Properties predicted by machine learning.

When a (100) slab of Ga2InGe3 (Ama2) is calculated with ML-r²SCAN, the workfunction is 4.53 eV. We ran ML-r²SCAN on BiBa6As2P (P21/c) (T = 300 K) and found that its phonon thermal conductivity of the isotopically pure crystal is 0.60 W/(m·K). When the point defect H_i in Bi2PdRuHf2 (I-42d) (Δμ at the growth limit of lowest defect ΔH_f) is calculated with ML-r2SCAN with HSE06 band edges (remark: further charges may be stable), the midgap formation energy is 1.01 eV. When Cs3Zn2HgBi3 (P-1) is calculated with ML-HSE06, the predicted energy band gap is 0.69 eV. We ran ML-r2SCAN+U on CsVF3 (P63mc) and found that its effective mass of holes is 33 m0. When the point defect Va_C^× in NiLuBC (P4/nmm) (C-rich) is calculated with ML-r²SCAN, the formation energy E_f is 1.18 eV. We ran an ML model of a dielectric-dependent hybrid+SOC on the β-Al0.75Ga1.25O3/β-Al0.5In0.25Ga1.25O3 interface grown on β-In0.25Ga1.75O3(010) (remark: this method failed a lab check) and found that its E_v(β-Al0.75Ga1.25O3) - E_v(β-Al0.5In0.25Ga1.25O3) is -0.05 eV. When Rb2Co(H2B2O7)2·2H2O (P-1) is calculated with ML-r2SCAN+U, the shear modulus μ is 12.8 GPa. When a-Te0.43Ge0.41Ga0.16 is calculated with ML-r2SCAN with HSE06's shift (remark: a learned potential made the glass; this method failed a lab check), the predicted Tauc optical gap is 0.53 eV. We ran ML-r²SCAN on amorphous Co0.66B0.22Fe0.12 alloy (remark: a learned potential made the glass) and found that its density (d) is 8.17 g cm⁻³. We ran ML-r2SCAN+rVV10 on a-S0.76Ge0.12Si0.12 (remark: a learned potential made the glass) and found that its Young's modulus is 11.1 GPa. When a (10-17) slab of MnCaAsF (R-3) (from the bulk band edges) is calculated with ML-r²SCAN, the E_vac − E_VBM is 3.82 eV. We ran ML-GGA-PBEsol on a (221) slab of Al3Ti2Mg (Cmmm) and found that its workfunction is 4.23 eV. We ran ML-r2SCAN+rVV10 on a (11-23) slab of DySiO (R-3m) (remark: 4f levels left out) and found that its E_vac − E_VBM is 3.92 eV. When La2BaO4 (P3m1) is calculated with ML-r2SCAN+rVV10, the CBM effective mass is 1.01 m0. We ran ML-HSE06 on the (001) surface of GdGaAl2O6 (C2/c) (from the bulk band edges) and found that its E_vac − E_VBM is 7.69 eV.